# ML estimates for real and hypothetical materials (not simulated directly)

formula  symmetry  method  lowest plasma frequency [eV]
Hf2WPd  P4/mmm  ML-DFT-r2SCAN  4.1